compound & space group & system & theory & remark & result \\
\hline
(100) Rh$_3$TaGe$_3$ surface & #62 & - & ML-DFT (r2SCAN) & - & surface energy 1.62 J m⁻² \\
Zr$_3$Ir/AlGaN$_2$(0001) Schottky junction & - & - & ML-r2SCAN with HSE06 band edges & this method failed a lab check & n-type Schottky barrier height 0.95 eV \\
TiEu$_2$O$_5$ & #62 & - & ML-DFT (r2SCAN) & without LO-TO splitting & highest phonon wavenumber at q = 0 (without LO–TO splitting) 808 cm^-1 \\
BiS homobilayer & - & - & ML-r2SCAN+rVV10 & this method failed a lab check & work of adhesion 0.358 J m⁻² \\
BaAuF6 & C2/m & - & ML-r2SCAN, quasi-harmonic to first order & - & average linear CTE at 300 K (r2SCAN) 22.6 10⁻⁶/K \\
PbBiSnLaS$_5$ & #164 & - & ML-r2SCAN+rVV10 & without LO-TO splitting & highest phonon wavenumber at q = 0 (without LO–TO splitting) 263 cm^-1 \\
1L PtTe$_2$ supported on Sb(0001) & - & - & ML-r2SCAN+rVV10 with HSE06 band edges & this method failed a lab check & n-type Schottky barrier height 0.41 eV \\
NaLi$_2$Ga$_2$O$_6$B & #36 & - & ML-hybrid DFT (HSE06) & - & predicted band gap 5.33 eV \\
Ba$_3$Mg gate electrode on a-HfO$_2$, with 7 O/nm² at the interface & - & - & ML-DFT (r2SCAN) & a learned potential made the glass & W$_{sep}$ (unrelaxed) 2.95 J m⁻² \\
Ni$_6$Y$_3$Ca$_3$OF$_{26}$ & #1 & - & ML-r2SCAN+U & - & bulk modulus K 85 GPa \\
Sc4RuBi & Fm-3m & - & ML-DFT (r2SCAN) & - & bulk modulus K 79 GPa \\
ZrMo$_2$/CdSe(0001) Schottky junction & - & - & ML-DFT (r2SCAN) & - & areal energy density of the interface -0.01 J m⁻² \\
Zn4CdCu2Pd2O12 & I41/amd & (001) surface & an ML model of the study of adsorption in HSE06+D4 (starting from r2SCAN's structures) & - & E$_{ads}$(H) from HSE06+D4 -2.29 eV \\
TiAl(101) bonded to Nb$_2$O$_5$(100) (B-type pentoxide type) & - & - & ML-r2SCAN+rVV10 & this method failed a lab check & interfacial work of separation 2.74 J m⁻² \\
TiCu/Ge(100) Schottky junction & - & - & ML-r2SCAN with HSE06 band edges & this method failed a lab check & n-type Schottky barrier height 0.45 eV \\
NiBeO$_2$ & #166 & - & ML-r2SCAN+U & without LO-TO splitting & highest phonon wavenumber at q = 0 (without LO–TO splitting) 769 cm^-1 \\
Zn2ZrSiAs4 & I-42m & at 300 K & ML-DFT (r2SCAN) & - & k$_L$ (no isotope scattering) 7.9 W m⁻¹ K⁻¹ \\
Pb(111) bonded to V$_2$O$_5$(001) (shcherbinaite type) & - & - & ML-r2SCAN+rVV10 with HSE06 band edges & - & n-type Schottky barrier height 0.54 eV \\
Ag2ZnTe2 & P43212 & - & ML-hybrid DFT (HSE06) & - & predicted band gap 1.04 eV \\
monolayer Sb2Te3 on Sb(0001) & - & - & ML-r2SCAN+rVV10 with HSE06 band edges & this method failed a lab check & n-type Schottky barrier height -0.22 eV \\
C$_{13}$H$_{10}$Cl$_2$N$_2$O & #15 & - & ML-r2SCAN+rVV10 & - & average electron effective mass 6.0 mₑ \\
Ba2CrNbO6 & P63/mmc & - & ML-r2SCAN+U & - & shear modulus G 92 GPa \\
amorphous (HfO$_2$)$_{0.49}$(SiO$_2$)$_{0.35}$(ZrO$_2$)$_{0.16}$ & - & - & ML-r2SCAN+rVV10 & a learned potential made the glass & Young's modulus of elasticity 109 GPa \\
PbSe homobilayer & - & - & ML-r2SCAN+rVV10 & this method failed a lab check & work of adhesion 0.359 J m⁻² \\